{"formula": "orthorhombic NaLiSr4BiAsTe2", "sg": "No. 59", "xc": "ML-r2SCAN + spin-orbit coupling", "E_g (r2SCAN+SOC) [eV]": 1.07}
{"formula": "tetragonal Li2Ti2CoIrGe2", "sg": "No. 115", "xc": "ML-r2SCAN + spin-orbit coupling", "E_g (r2SCAN+SOC) [eV]": 1.26}
{"formula": "orthorhombic tungsten dioxydifluoride (WO2F2)", "sg": "No. 26", "xc": "ML-r2SCAN + spin-orbit coupling", "E_g (r2SCAN+SOC) [eV]": 3.04}
{"formula": "Na4SnPd3F12", "sg": "Im-3", "xc": "ML-r2SCAN + spin-orbit coupling", "E_g (r2SCAN+SOC) [eV]": 1.35}
{"formula": "monoclinic K2CdP2O7", "sg": "No. 15", "xc": "ML-r2SCAN + spin-orbit coupling", "E_g (r2SCAN+SOC) [eV]": 4.60}
{"formula": "orthorhombic holmium silver selenide (HoAgSe2)", "sg": "No. 62", "xc": "ML-r2SCAN + spin-orbit coupling", "remark": "4f levels left out", "E_g (r2SCAN+SOC) [eV]": 1.59}
{"formula": "cubic Pb3S2F2", "sg": "No. 199", "xc": "ML-r2SCAN + spin-orbit coupling", "E_g (r2SCAN+SOC) [eV]": 2.01}
{"formula": "monoclinic Na3ReGe3O9", "sg": "No. 13", "xc": "ML-r2SCAN + spin-orbit coupling", "E_g (r2SCAN+SOC) [eV]": 0.90}